| crystal | space group | theory | elastic constant C44 [GPa] |
|---|---|---|---|
| Al₄GeAs₃ | P4̄3m | ML-r2SCAN meta-GGA | 40 |
| Ba₆Ca₃Be₂GeS₁₂ | P3₂21 | ML-r2SCAN meta-GGA | 28 |
| SrNi₂Cu | I4̄2m | ML-r2SCAN meta-GGA | 28 |
| AcHf₂Mn₃CoN₇ | P4/mmm | ML-r2SCAN meta-GGA | 81 |
| LiBi(AtO₃)₄ | P1̄ | ML-r2SCAN+rVV10 | 31 |
| Y₂Ag₃AuZn₄ | P4̄m2 | ML-r2SCAN meta-GGA | 25 |
| Ca3Al2Ag3 | Immm | ML-r2SCAN meta-GGA | 24 |
| Sm3Ni2Ge3Pt5 | Cm | ML-r2SCAN meta-GGA | 57 |
| CaGa₃Mg | Pm3̄m | ML-r2SCAN meta-GGA | 33 |
| Ca₄MnF₁₀ | I4/m | ML-r2SCAN+U | 36 |
| Ag₃PtSbTe₄ | P2₁/c | ML-r2SCAN meta-GGA | 18 |
| Ga3Au4Cu | Fmmm | ML-r2SCAN meta-GGA | 22 |
| CrCu₆Ag | P4/mmm | ML-r2SCAN meta-GGA | 82 |
| GaMgPtGe₂ | I4̄m2 | ML-r2SCAN meta-GGA | 24 |
| Hf₃PdAg₂Al₃ | P6̄2m | ML-r2SCAN meta-GGA | 95 |
| MnZnF4 | I41/a | ML-r2SCAN meta-GGA | 26 |
| Ca₃La₂₄Zn₄Co₈ | C2 | ML-r2SCAN meta-GGA | 14 |
| Pd2TiS6 | P-3m1 | ML-r2SCAN+rVV10 | 13 |
| Ta6Mo5Co | Immm | ML-r2SCAN meta-GGA | 83 |
| Nd₃Y₃SiSnSe₄ | Immm | ML-r2SCAN meta-GGA | 36 |
| Ba₃Ag₃Ga | C2/m | ML-r2SCAN meta-GGA | 13 |
| La₅AsTe₄ | I4/mmm | ML-r2SCAN+rVV10 | 13 |
| Ba4SrInAl5 | P-6m2 | ML-r2SCAN meta-GGA | 17 |
| SrMgZnSi2 | I-4m2 | ML-r2SCAN meta-GGA | 49 |